Compound, Space group, Theory, Bulk modulus [GPa]
Mo₂C, "I4₁/amd, No. 141", ML-PBEsol, 314
Zr₄SiTe₂, "I4/mcm, No. 140", ML-r2SCAN, 88
Zr₄GeAsSe₂, "P2/m, No. 10", ML-r2SCAN, 110
HoIr3Si2, P6/mmm, ML-r2SCAN, 226
Nb5Be2B4, Cmmm, ML-r2SCAN, 239
Zr5B4Pd5, I4/mmm, ML-r2SCAN+rVV10, 190
WCr₂Be₄B₄, "I4/mmm, No. 139", ML-r2SCAN, 217
ScGaPt2F14, P21/c, ML-r2SCAN+rVV10, 47